Machine-learning estimates, not calculations

Q: What does estimated r2SCAN+rVV10 give for a film of cubic Ti3AlC(110) on cubic PbSe(110) (remark: this method failed a lab check: work of separation)?
A: The work of separation is 2.88 J/m².

Task: estimate the estimated r2SCAN+rVV10 result for a film of tetragonal Ta2Si(101) on hexagonal Pt2Si3(0001).
Answer: work of separation 3.59 J/m²

Q: What does estimated r2SCAN+rVV10 give for a film of cubic Y2C3(100) on tetragonal CoPt(001)?
A: The work of separation is 2.98 J/m².

Q: What does estimated r2SCAN+rVV10 give for a film of orthorhombic BaAg2(011) on trigonal GeO2(10-10) (remark: this method failed a lab check: work of separation)?
A: The work of separation is 2.5 J/m².

Task: estimate the estimated r2SCAN+rVV10 result for Fm-3m PaN(111) on Fd-3m Mg2GeO4(111) (remark: this method failed a lab check: work of separation).
Answer: work of separation 4.4 J/m²

Task: estimate the estimated r2SCAN+rVV10 result for a film of cubic HfRu(100) on hexagonal MnSb(10-10).
Answer: work of separation 2.93 J/m²

Task: estimate the estimated r2SCAN+rVV10 result for a film of cubic Rh(100) on tetragonal K2PtCl4(001) (remark: this method failed a lab check: work of separation).
Answer: work of separation 0.33 J/m²

Q: What does estimated r2SCAN+rVV10 give for a film of monoclinic MoTe2(001) on rhombohedral PtCoO2(01-12)?
A: The work of separation is 0.82 J/m².

Task: estimate the estimated r2SCAN+rVV10 result for a film of tetragonal ZrH2(101) on cubic ZrRu(111).
Answer: work of separation 3.02 J/m²

Task: estimate the estimated r2SCAN+rVV10 result for a film of trigonal Co2AlSi2(11-20) on cubic Co2MnSi(110).
Answer: work of separation 3.82 J/m²

Q: What does estimated r2SCAN+rVV10 give for I4/mcm Hf2Ge(101) on P63/mmc InGaO3(10-10) (remark: this method failed a lab check: work of separation)?
A: The work of separation is 2.6 J/m².

Q: What does estimated r2SCAN+rVV10 give for a film of hexagonal Re(10-10) on orthorhombic FeAl6(111)?
A: The work of separation is 4.1 J/m².

Task: estimate the estimated r2SCAN+rVV10 result for a film of orthorhombic V3B4(001) on cubic ErNiSb(110) (remark: this method failed a lab check: work of separation).
Answer: work of separation 3.05 J/m²

Task: estimate the estimated r2SCAN+rVV10 result for a film of InSe(0001) [P6_3/mmc] on trigonal SrMg2N2(10-11).
Answer: work of separation 0.42 J/m²

Task: estimate the estimated r2SCAN+rVV10 result for Cmce CoGe2(110) on P63/mmc Ti3SiC2(0001).
Answer: work of separation 4.72 J/m²

Task: estimate the estimated r2SCAN+rVV10 result for P-3m1 Sb2Te(0001) on F-43m AlP(110) (remark: this method failed a lab check: work of separation).
Answer: work of separation 0.41 J/m²